ML estimates for real and hypothetical materials (not first-principles results).

When BaBi$_{2}$NiO$_{5}$ (Immm, orthorhombic) is calculated with ML-r2SCAN+U, the hole mass is 1.48 m_e.
We ran ML-r2SCAN+rVV10 on Y$_{2}$Co$_{2}$Se$_{5}$ (Cm, monoclinic) and found that its hole mass is 1.57 m_e.
We ran ML-HSE06 on ScIn$_{3}$Te$_{6}$ (I4$_{1}$/amd, tetragonal) and found that its formation energy is -0.63 eV per atom.
We ran ML-r2SCAN on Tc$_{5}$FeCo$_{6}$ (Cmmm, orthorhombic) and found that its formation energy is 0.11 eV per atom.
We ran ML-PBEsol on the (101) surface of MgScV2GaPd5 (C2) and found that its work function is 4.19 eV.
When the interface of Si$_{0.625}$Ge$_{0.375}$ with MgS, strained to Si (001) is calculated with ML-HSE06 with spin–orbit coupling (remark: this method failed a lab check), the hole barrier from the first layer into the second is 2.33 eV.
When amorphous Si72La16Hf12 oxide is calculated with ML-r2SCAN with HSE06's shift (remark: a learned potential made the glass; this method failed a lab check), the predicted Tauc gap is 6.42 eV.
When the NaTmS$_{2}$(10$\bar{1}$1) [R$\bar{3}$m]/Ca$_{4}$As$_{2}$O(001) [I4/mmm] heterojunction is calculated with ML-r2SCAN+rVV10 with HSE06 band edges (remark: 4f levels left out), the valence offset (film less substrate) is -1.95 eV.
When Pr$_{6}$Ti$_{23}$C (F$\bar{4}$3m, cubic) is calculated with ML-r2SCAN (remark: 4f levels left out), the predicted band gap is 0.00 eV.
We ran ML-HSE06 with spin–orbit coupling on the interface of Si$_{0.6875}$Ge$_{0.3125}$ with Si$_{0.9375}$Sn$_{0.0625}$, strained to Ge (001) (remark: this method failed a lab check) and found that its hole barrier from the first layer into the second is 0.08 eV.
We ran ML-r2SCAN with HSE06 band edges on the Sm$_\text{Ca}$ defect in CaAs$_{2}$O$_{6}$ (P$\bar{3}$1m, trigonal) (growth conditions giving the lowest defect formation energy) (remark: further charges may be stable) and found that its formation energy with Fermi level in mid gap is -0.26 eV.
When Ho$_{8}$Cr$_{7}$O$_{28}$(NO$_{4}$) (I222, orthorhombic) is calculated with ML-r2SCAN+U, the mean electron effective mass is 8.4 electron masses.